Estimated by a model fitted to DFT

- monoclinic HfO2, 1NN complex of an extra Be atom between lattice sites with Ba substituting for Hf: ML-predicted HSE06 (remark: shallow levels aren't counted) +2/0 level below the conduction band minimum 4.62 eV